These calculated values have been blurred a little, so none is exact.

For a vertical PtSe2/Mo0.25W0.75S2 heterostructure of monolayers, the approximate r2SCAN+rVV10 with HSE06 band edges CBO (PtSe2 − Mo0.25W0.75S2) is about -0.02 eV.
Entry for orthorhombic PbZrO3 (001) with a cubic BaNbO3 (100) overlayer (remark: this method failed a lab check: work of separation): approximate r2SCAN+rVV10 work of separation W_sep = about 2.5 J/m2.
As for the in-film Se-on-Si substitution with 4 Ti and 2 Si neighbours at the a-Ti0.50Si0.50-on-Si contact (site 2, wide sample 3), the segregation energy ΔE_seg vs. bulk with approximate r2SCAN (VASP, relaxed) comes out at -1.85 eV.
System: Pd dissolved in Cu at 550 K; functional: approximate r2SCAN; GB segregation free energy: about -0.3 eV.
Note that the approximate r2SCAN energy to move the dopant from the silicon interior to the Si0.75Ge0.25 interior for interstitial Na at the Si0.75Ge0.25/Si(110) interface (1.19×10¹⁴ cm⁻²) (remark: the alloy is an ordered stand-in) is about -0.1 eV.
The table lists the approximate HSE06 (Ansatz, unrelaxed, spin orbit: False) segregation energy ΔE_seg vs. bulk for In for Si in the film (site 10, with 5 Ti and 3 Si as neighbours) at a contact of amorphous Ti0.50Si0.50 on Si, wide sample 6 as about -0.60 eV.
Modelling Pt in Al at 500 K with approximate r2SCAN, one finds that the GB segregation free energy is about -0.51 eV.
The approximate r2SCAN data give the Arrhenius activation energy for diffusion for V_Nb-mediated Mo_Nb diffusion in bcc columbium (Im-3m) as 3.74 eV.
The approximate r2SCAN number for the (1+/2+) level relative to the valence band maximum of the complex formed by a substitutional nitrogen impurity at the oxygen site and an oxygen-site vacancy in tetragonal hafnium(IV) silicate (I41/amd) is 1.5 eV.
The approximate HSE06 data give the metastable (2−/1−) level relative to the valence band maximum for a substitutional barium impurity at the hafnium site in monoclinic hafnium(IV) oxide as 1.26 eV.
In approximate HSE06 + SOC, the VBO (Si0.4375Ge0.5625 − Si0.875Sn0.125) associated with the Si0.4375Ge0.5625/Si0.875Sn0.125 heterojunction, coherently strained to (001)-oriented Ge is -0.12 eV.
For a system consisting of the complex formed by a substitutional nitrogen impurity at the oxygen site and a gallium-site vacancy in monoclinic indium gallium zinc oxide (P2/m, modeled as an ordered alloy) (remark: the host may rearrange around N_O–v_Ga(+4); N_O–v_Ga(+4) may not be converged; the host may rearrange around N_O–v_Ga(+2)), the approximate PBE0 (2+/4+) level relative to the valence band maximum is 1.33 eV.
